{"formula": "Cs3TlTe2O8", "sg": "P-3m1", "xc": "ML-DFT (r2SCAN)", "average electron effective mass [m₀]": 0.67}
{"formula": "triclinic Ba3SrY2Sb2O12", "sg": "P1", "xc": "ML-DFT (r2SCAN)", "average electron effective mass [m₀]": 0.48}
{"formula": "monoclinic Tl2Cu2NpS4", "sg": "Pm", "xc": "ML-DFT (r2SCAN)", "average electron effective mass [m₀]": 4.7}
{"formula": "Ba2HOI", "sg": "Cmme", "xc": "ML-DFT (r2SCAN)", "average electron effective mass [m₀]": 0.81}
{"formula": "Cs2PdI2F2", "sg": "Pmm2", "xc": "ML-r2SCAN+rVV10", "average electron effective mass [m₀]": 1.10}
{"formula": "triclinic Cu6TeWO12", "sg": "P-1", "xc": "ML-r2SCAN+U", "average electron effective mass [m₀]": 6.8}
{"formula": "tetragonal K2EuSrAs2", "sg": "P-4m2", "xc": "ML-r2SCAN+rVV10", "average electron effective mass [m₀]": 0.44}
{"formula": "Ca3Nb2O8", "sg": "C2/m", "xc": "ML-r2SCAN+rVV10", "average electron effective mass [m₀]": 2.10}
{"formula": "monoclinic La2Ta2AlInO11", "sg": "C2", "xc": "ML-r2SCAN+rVV10", "average electron effective mass [m₀]": 1.55}
{"formula": "monoclinic Rb3AlBi2", "sg": "P21", "xc": "ML-r2SCAN+rVV10", "average electron effective mass [m₀]": 0.144}
{"formula": "H6C7BrN", "sg": "P21/c", "xc": "ML-r2SCAN+rVV10", "average electron effective mass [m₀]": 4.3}
{"formula": "triclinic Ba7Li7Gd7In2Se22S2", "sg": "P-1", "xc": "ML-DFT (r2SCAN)", "average electron effective mass [m₀]": 1.22}
{"formula": "KSrB5O9", "sg": "P21/c", "xc": "ML-DFT (r2SCAN)", "average electron effective mass [m₀]": 0.61}
{"formula": "monoclinic Ca2TeWO6", "sg": "P21/m", "xc": "ML-r2SCAN+U", "average electron effective mass [m₀]": 1.45}
{"formula": "monoclinic Ca2TbAgS4", "sg": "P2/m", "xc": "ML-DFT (r2SCAN)", "average electron effective mass [m₀]": 0.51}
{"formula": "triclinic C14H13Br2NO3", "sg": "P-1", "xc": "ML-r2SCAN+rVV10", "average electron effective mass [m₀]": 7.5}
{"formula": "Rb2Ru(NO)(NO2)2Br3", "sg": "P21/m", "xc": "ML-DFT (r2SCAN)", "average electron effective mass [m₀]": 4.5}
{"formula": "Ra4NiPd3Se8", "sg": "P1", "xc": "ML-DFT (r2SCAN)", "average electron effective mass [m₀]": 2.13}
{"formula": "Fr2KBr3", "sg": "P-3m1", "xc": "ML-r2SCAN+rVV10", "average electron effective mass [m₀]": 0.35}
{"formula": "orthorhombic LuOF", "sg": "Pmmn", "xc": "ML-r2SCAN+rVV10", "average electron effective mass [m₀]": 0.50}
{"formula": "TlGaAl2As4", "sg": "P-421m", "xc": "ML-r2SCAN+rVV10", "average electron effective mass [m₀]": 0.114}
{"formula": "triclinic Mg2Zn6Te2Se5S", "sg": "P-1", "xc": "ML-r2SCAN+rVV10, without spin-orbit coupling, over all directions", "average electron effective mass [m₀]": 0.176}
{"formula": "monoclinic SrCo2Gd(VO4)3", "sg": "P21", "xc": "ML-r2SCAN+U", "average electron effective mass [m₀]": 10.0}
{"formula": "monoclinic CsRb16Tl3Br5Cl15", "sg": "P21", "xc": "ML-r2SCAN+rVV10", "average electron effective mass [m₀]": 1.37}